These calculated values have been blurred a little, so none is exact

## ferroelectric orthorhombic HfO2, Zr_Hf-H_i complex
approximate HSE06 results
pair binding energy at total charge +1: 0.03 eV

## sapphire (Al2O3), substitutional zinc on the aluminum sublattice paired with a Cu_i interstitial
approximate HSE06 results
remark: Zn_Al–Cu_i(+2) can rearrange into a lower defect; Zn_Al–Cu_i can rearrange into a lower defect
charge-conserving binding energy for Zn_Al(0) + Cu_i(+2) → Zn_Al–Cu_i(+2): 1.61 eV

## 4H-SiC, single N atom replacing C immediately neighbouring one C atom in place of a host Si atom
approximate HSE06 results
pair binding energy at total charge -1: 1.36 eV